{"compound": "Sn₂CdO₂N₂H₆I₂", "space_group": "#2", "method": "ML-r2SCAN and r2SCAN+rVV10", "highest polar LO phonon frequency [cm-1]": 3732}
{"compound": "RbTlSe", "space_group": "P3m1", "method": "ML-r2SCAN+rVV10 and r2SCAN", "highest polar LO phonon frequency [cm-1]": 151}
{"compound": "Mg3GeO5", "space_group": "C2/m", "method": "ML-r2SCAN+U and HSE06", "highest polar LO phonon frequency [cm-1]": 813}
{"compound": "Cd₃ZnS₄", "space_group": "#31", "method": "ML-r2SCAN+rVV10 and r2SCAN", "highest polar LO phonon frequency [cm-1]": 326}
{"compound": "VYO₄", "space_group": "#88", "method": "ML-r²SCAN", "highest polar LO phonon frequency [cm-1]": 913}
{"compound": "Ga₄HgSb₄Se", "space_group": "#65", "method": "ML-r2SCAN and r2SCAN+rVV10", "highest polar LO phonon frequency [cm-1]": 252}
{"compound": "Ga₃V₂P₃Se₁₆", "space_group": "#61", "method": "ML-r2SCAN+rVV10 and r2SCAN", "highest polar LO phonon frequency [cm-1]": 475}
{"compound": "Ca2Ga8Si15PtO46", "space_group": "P1", "method": "ML-r²SCAN", "highest polar LO phonon frequency [cm-1]": 1209}
{"compound": "LiFrO", "space_group": "#139", "method": "ML-r2SCAN and r2SCAN+rVV10", "highest polar LO phonon frequency [cm-1]": 610}
{"compound": "BeZn3Ge4S8", "space_group": "Cm", "method": "ML-r²SCAN", "highest polar LO phonon frequency [cm-1]": 543}
{"compound": "FeTeS₂", "space_group": "#1", "method": "ML-r2SCAN+rVV10 and r2SCAN", "highest polar LO phonon frequency [cm-1]": 399}
{"compound": "InPO₄", "space_group": "#152", "method": "ML-r²SCAN", "highest polar LO phonon frequency [cm-1]": 1197}
{"compound": "In3PTe3", "space_group": "Pmn21", "method": "ML-r2SCAN+rVV10 and r2SCAN", "highest polar LO phonon frequency [cm-1]": 318}
{"compound": "V(ZnF4)F", "space_group": "C2/c", "method": "ML-r2SCAN+U and HSE06", "highest polar LO phonon frequency [cm-1]": 709}
{"compound": "Ba₄SiAs₄", "space_group": "#218", "method": "ML-r²SCAN", "highest polar LO phonon frequency [cm-1]": 349}
{"compound": "Zn2Cd4Ga6Se6S9", "space_group": "Cc", "method": "ML-r2SCAN and r2SCAN+rVV10", "highest polar LO phonon frequency [cm-1]": 383}
{"compound": "Mg2P2O7", "space_group": "P-1", "method": "ML-r²SCAN", "highest polar LO phonon frequency [cm-1]": 1280}
{"compound": "Ni₄GaN₇O₂₃", "space_group": "#205", "method": "ML-r2SCAN+U and HSE06", "highest polar LO phonon frequency [cm-1]": 1519}
{"compound": "BaBeGe₂As₄", "space_group": "#82", "method": "ML-r²SCAN", "highest polar LO phonon frequency [cm-1]": 479}
{"compound": "Cu₂VSO₄F₃", "space_group": "#2", "method": "ML-r2SCAN+U and HSE06", "highest polar LO phonon frequency [cm-1]": 1190}
{"compound": "Cu₂SrBaSe₂F₂", "space_group": "#99", "method": "ML-r²SCAN", "highest polar LO phonon frequency [cm-1]": 356}
{"compound": "CdBi2Se4", "space_group": "Fd-3m", "method": "ML-r2SCAN and r2SCAN+rVV10", "highest polar LO phonon frequency [cm-1]": 188}
{"compound": "Al₄H₁₃C₁₄S₄N₂₁", "space_group": "#160", "method": "ML-r2SCAN+rVV10 and r2SCAN", "highest polar LO phonon frequency [cm-1]": 3427}
{"compound": "Y₂MnS₂O₁₄Te₂", "space_group": "#2", "method": "ML-r2SCAN+U and HSE06", "highest polar LO phonon frequency [cm-1]": 1227}
{"compound": "PtNiBa₃O₆", "space_group": "#2", "method": "ML-PBEsol+U", "highest polar LO phonon frequency [cm-1]": 619}
{"compound": "P2OTe2", "space_group": "C2/m", "method": "ML-r2SCAN+rVV10 and r2SCAN", "highest polar LO phonon frequency [cm-1]": 818}
{"compound": "C₁₈H₁₂Cl₆O₄Zn", "space_group": "#5", "method": "ML-r2SCAN+rVV10 and r2SCAN", "highest polar LO phonon frequency [cm-1]": 3304}
{"compound": "Ba₃Se₂S", "space_group": "#164", "method": "ML-r2SCAN+rVV10 and r2SCAN", "highest polar LO phonon frequency [cm-1]": 228}
{"compound": "Y₂HgTe₄", "space_group": "#82", "method": "ML-r2SCAN and r2SCAN+rVV10", "highest polar LO phonon frequency [cm-1]": 185}
{"compound": "Fr₂B₂O₉As₂", "space_group": "#2", "method": "ML-r²SCAN", "highest polar LO phonon frequency [cm-1]": 1252}
{"compound": "CsAlN₄H₈", "space_group": "#85", "method": "ML-r2SCAN+rVV10 and r2SCAN", "highest polar LO phonon frequency [cm-1]": 3714}
{"compound": "VSrS₃", "space_group": "#36", "method": "ML-r2SCAN and PBEsol+U", "highest polar LO phonon frequency [cm-1]": 482}